Surrogate-model predictions

ML-hybrid DFT (HSE06) gives the Co(i)–Ca(Zr) pair in m-ZrO2 an Eb for Fermi level at the host's own trapped hole's level (isolated defects minus complex) of -0.14 eV.
ML-predicted hybrid DFT (HSE06) gives the Se(O)–B(Hf) pair in monoclinic HfO2 an Eb for B(Hf)[-] + Se(O)[4+] → (B(Hf)–Se(O))[3+] (isolated defects minus complex) of 4.64 eV.
ML-hybrid DFT (HSE06) predicts that La on Sn's site next to La on Sn's site in α-SnO (space group P4/nmm) has an Eb for La(Sn)[-] + La(Sn)[+] → (La(Sn)–La(Sn))[0] (isolated defects minus complex) of 0.41 eV.
ML-DFT (r2SCAN) gives diffusion of interstitial tungsten in rutile GeO2 (charge state +2) a migration barrier of 1.99 eV.
ML-hybrid DFT (HSE06) predicts that the F(i)–Y(Al) pair in rhombohedral perovskite LaAlO3 has an Eb for p-type limit, EF = Ev (isolated defects minus complex) of 0.65 eV.
ML-estimated hybrid DFT (HSE06) predicts that the Al(Si)–Ag(Si) pair in Si (remark: shallow levels aren't counted) has a donor level (0/+) above Ev of 0.11 eV.
ML-predicted hybrid DFT (HSE06) gives the Ni(i)–Al(C) pair in diamond (C) (remark: shallow levels aren't counted) an acceptor level (-/0) above Ev of 3.54 eV.
estimated hybrid DFT (HSE06) gives the Cu(i)–V(N) pair in GaN an Eb for V(N)[-] + Cu(i)[+] → (V(N)–Cu(i))[0] (isolated defects minus complex) of 2.31 eV.